ML estimates for possibly hypothetical materials (not first-principles results)

compound & symmetry & functional & result \\
\hline
CsTiON & Pbca & ML-r2SCAN meta-GGA & clamped-ion permittivity ε$_{∞}$ computed with the r2SCAN functional 4.54 \\
orthorhombic KPdO$_{2}$ & Cmcm, No. 63 & ML-r2SCAN meta-GGA & clamped-ion permittivity ε$_{∞}$ computed with the r2SCAN functional 5.42 \\
CsBe4P3 & P4/mmm & ML-HSE06 hybrid DFT & high-frequency relative permittivity 7.09 \\
orthorhombic Ca$_{4}$VSeS$_{3}$O$_{2}$ & F222, No. 22 & ML-r2SCAN meta-GGA & clamped-ion permittivity ε$_{∞}$ computed with the r2SCAN functional 5.33 \\
triclinic InRuO$_{4}$ & P$\bar{1}$, No. 2 & ML-r2SCAN and PBEsol+U & high-frequency relative permittivity 11.7 \\
triclinic Li$_{3}$Ni$_{2}$Fe$_{2}$O$_{8}$ & P$\bar{1}$, No. 2 & ML-r2SCAN+U and PBEsol+U & high-frequency relative permittivity 9.1 \\
triclinic Ag$_{2}$InBSeS$_{3}$ & P1, No. 1 & ML-HSE06 hybrid DFT & high-frequency relative permittivity 6.39 \\
Sr2MoO5 & Cmce & ML-r2SCAN meta-GGA & clamped-ion permittivity ε$_{∞}$ computed with the r2SCAN functional 3.74 \\
cubic Cd$_{7}$BeTe$_{8}$ & F$\bar{4}$3m, No. 216 & ML-r2SCAN meta-GGA & clamped-ion permittivity ε$_{∞}$ computed with the r2SCAN functional 7.53 \\
triclinic Pd$_{2}$Sn$_{2}$S$_{15}$ & P1, No. 1 & ML-HSE06 hybrid DFT & high-frequency relative permittivity 6.43 \\
monoclinic BaScSiN$_{3}$ & P2$_{1}$, No. 4 & ML-r2SCAN meta-GGA & clamped-ion permittivity ε$_{∞}$ computed with the r2SCAN functional 5.63 \\
LaScO3 & Imma & ML-HSE06 hybrid DFT & high-frequency relative permittivity 4.32 \\
tetragonal TiSr$_{2}$O$_{4}$ & P4$_{2}$/mbc, No. 135 & ML-r2SCAN meta-GGA & clamped-ion permittivity ε$_{∞}$ computed with the r2SCAN functional 4.29 \\
cubic LiY(IO$_{3}$)$_{4}$ & F$\bar{4}$3m, No. 216 & ML-r2SCAN and r2SCAN+rVV10 & high-frequency relative permittivity 3.73 \\
trigonal CsZr$_{2}$N$_{3}$ & P$\bar{3}$m1, No. 164 & ML-r2SCAN meta-GGA & high-frequency relative permittivity 7.46 \\
rhombohedral ErAl$_{3}$O$_{6}$ & R$\bar{3}$, No. 148 & ML-HSE06 hybrid DFT & high-frequency relative permittivity 3.30 \\
monoclinic Li$_{3}$GaFe$_{3}$Bi$_{2}$O$_{11}$ & C2, No. 5 & ML-HSE06 hybrid DFT & high-frequency relative permittivity 5.25 \\
trigonal LaTmMoO$_{6}$ & P31m, No. 157 & ML-r2SCAN meta-GGA & high-frequency relative permittivity 4.53 \\
monoclinic Sr$_{2}$Mn(BO$_{3}$)$_{2}$ & C2/m, No. 12 & ML-HSE06 hybrid DFT & high-frequency relative permittivity 3.11 \\
NaAg2YCl6 & R3 & ML-r2SCAN and r2SCAN+rVV10 & high-frequency relative permittivity 3.24 \\
orthorhombic AcZr$_{2}$F$_{11}$ & Ibam, No. 72 & ML-r2SCAN meta-GGA & high-frequency relative permittivity 2.28 \\
triclinic C$_{10}$H$_{6}$F$_{3}$LiN$_{6}$ & P$\bar{1}$, No. 2 & ML-r2SCAN meta-GGA & high-frequency relative permittivity 2.58 \\
In4GeSb2Se & I-42m & ML-r2SCAN meta-GGA & clamped-ion permittivity ε$_{∞}$ computed with the r2SCAN functional 15.0 \\
Be2InAgSO3 & P-1 & ML-HSE06 hybrid DFT & high-frequency relative permittivity 4.38 \\
orthorhombic Co$_{3}$Zn$_{2}$Se$_{4}$S & Imm2, No. 44 & ML-r2SCAN meta-GGA & clamped-ion permittivity ε$_{∞}$ computed with the r2SCAN functional 8.6 \\
monoclinic SrZnF$_{4}$ & Cc, No. 9 & ML-PBEsol+U & high-frequency relative permittivity 2.35 \\
monoclinic La$_{3}$Sc$_{2}$Cr$_{2}$Cu$_{3}$S$_{15}$ & P2$_{1}$/c, No. 14 & ML-r2SCAN meta-GGA & high-frequency relative permittivity 11.7 \\
trigonal LaInTi$_{2}$Sb$_{2}$O$_{12}$ & P312, No. 149 & ML-r2SCAN+U and HSE06 & high-frequency relative permittivity 4.03 \\
monoclinic BaAgAuSiTe$_{4}$ & C2, No. 5 & ML-r2SCAN and r2SCAN+rVV10 & high-frequency relative permittivity 9.1 \\
Rb3NaIrO4 & C2/c & ML-r2SCAN meta-GGA & clamped-ion permittivity ε$_{∞}$ computed with the r2SCAN functional 3.51 \\
tetragonal Ba$_{10}$In$_{4}$SiTe$_{8}$S$_{10}$ & P4/mbm, No. 127 & ML-HSE06 hybrid DFT & high-frequency relative permittivity 5.81 \\
cubic Hf$_{3}$TiO$_{8}$ & P$\bar{4}$3m, No. 215 & ML-r2SCAN meta-GGA & clamped-ion permittivity ε$_{∞}$ computed with the r2SCAN functional 5.19 \\